Estimates, from a fitted model

For each compound: ML-estimated energy gap [electron-volts]; ML-estimated melting point [K]; ML-estimated Debye temperature θ_D [K]; ML-estimated rigidity modulus [GPa]
CsCeBeSe3 is 2.50 1510 178 14
Sn0.9Ge0.1Se is 0.84 931 190 17
Ge2 Na2 Sb3 is 0.85 711 188 13
CsPrSe2 [R-3m] is 2.91 1657 196 21
InAs0.09Sb0.91 is 0.15 816 209 23
BaTlInSe4 is 1.97 1080 165 15
Ba4Sb3S8N0.1Cl0.9 is 2.06 1182 207 17
ordered Mg0.25Zn0.25Hg0.5Te is 1.00 1061 163 16
Rb0.01K3.99Zr3Se15 is 1.85 1031 189 13
SnO1.89Se0.11 is 3.34 1866 499 90
Cs1 Fe2 S4 Yb1 is 1.06 1447 216 18
Sn2S2.9Te0.1 is 1.18 925 214 17
Er2TeS2 is 2.24 1898 220 28
Ga1 Rb1 Se2 is 2.71 1065 174 11
CsCa0.98Tm0.02Cl0.54Br2.46 is 6.76 1080 161 10
Sm2CoIrO6 is 0.45 1753 342 51
Sr0.93Sn0.07S is 3.65 2170 311 34
Be1 Lu2 S4 is 3.07 1845 284 34
ZrSr0.8Ba0.2O3 is 5.33 2726 539 90
F5 Ga2 H3 Pb2 is 4.12 505 192 13
Tm0.92Bi0.08FeO3 is 2.02 1924 469 80
Rb3.85Cs0.15PbBr6 is 3.79 800 119 6.1
Ba0.8Sr0.2CO3 is 6.25 1345 329 25
LaHg2Al0.4Ga0.6Te4 is 0.86 1018 151 16
AlGe0.04Si0.96Te is 1.62 1275 248 21
Cu2 Mo1 S4 is 1.72 1014 249 18
Ba3 Cd6 Ga1 P7 is 1.14 1345 264 31
O4 Pr4 S3 [Amm2] is 2.53 1875 313 39
Hf3Ti2Pb4.25Ba0.75O15 is 3.61 1541 306 48
Al1 Cd2 Cu1 S4 is 2.42 1464 273 24
Ba1 Ge4 N7 Y1 [P6_3mc] is 3.53 1906 505 80
In0.37Ga1.63HgSe4 is 1.87 1148 199 20